According to an ML model of a dielectric-dependent hybrid + spin-orbit coupling, the BaZr0.5Sn0.5O3/barium zirconate heterojunction, strained to LaInO3 (001) (remark: this method failed a lab check) has a valence band offset (first layer relative to the second layer) of -0.13 eV. According to an ML model of a dielectric-dependent hybrid + spin-orbit coupling, the SrZr0.75Hf0.25O3/Ba0.5Pb0.5SnO3 heterojunction, strained to Ca0.5Pb0.5HfO3 (001) (remark: this method failed a lab check) has a valence band offset (first layer relative to the second layer) of -0.48 eV. According to an ML model of a dielectric-dependent hybrid + spin-orbit coupling, the KTa0.5Nb0.5O3/lead metastannate heterojunction, strained to Ba0.5Pb0.5Hf0.25Ti0.75O3 (001) (remark: this method failed a lab check) has a valence band offset (first layer relative to the second layer) of -0.46 eV. According to an ML model of a dielectric-dependent hybrid + spin-orbit coupling, the β-Ga2O3/β-Al1.25In0.5Ga0.25O3 heterojunction, strained to β-Al0.75Ga1.25O3 (−201) (remark: this method failed a lab check) has a valence band offset (first layer relative to the second layer) of -0.16 eV. At the ML model of a dielectric-dependent hybrid + spin-orbit coupling level, the CaZr0.5Ge0.5O3/calcium stannate heterojunction, strained to AgNbO3 (001) (remark: this method failed a lab check) shows a valence band offset (first layer relative to the second layer) of 0.33 eV. According to an ML model of a dielectric-dependent hybrid + spin-orbit coupling, YScO3/K0.5Na0.5Ta0.25Nb0.75O3 on LaGaO3(001) (remark: this method failed a lab check) has a valence band offset (first layer relative to the second layer) of -0.02 eV. At the ML model of a dielectric-dependent hybrid + spin-orbit coupling level, the lead hafnate/potassium tantalate heterojunction, strained to Ba0.5Sr0.5TiO3 (001) (remark: this method failed a lab check) shows a valence band offset (first layer relative to the second layer) of 0.98 eV. According to an ML model of a dielectric-dependent hybrid + spin-orbit coupling, the lanthanum aluminate/sodium antimonate heterojunction, strained to BiScO3 (001) (remark: this method failed a lab check) has a valence band offset (first layer relative to the second layer) of 0.60 eV.